Estimates, from a fitted model

ML-estimated fundamental gap [eV]
K6ZnTe4 = 2.7
Cs2PtPb4Br12 = 2.2
GdZnNaP2 = 1.4
LuBr3 (lutetium(III) bromide) = 5.3
Bi0.3V0.7Cu3S4 = 1.1
Ag2FePbSe4 (I-42m, #121) = 0.68
Lu0.04Y0.96VO4 = 3.8
Mg0.1Zn0.9Sb = 0.67
BeAg2SnSe4 = 1.6
BaTa2P2O11 = 4.0
SrW0.96Mo0.04O4 = 4.7
Mn4SSe2Te = 2.5
CsGa2.76Al0.24 = 0.67
TaAgS2O7 = 3.6
RbMgAlF6 = 10.8
Lu0.82Yb0.18NbO4 = 4.8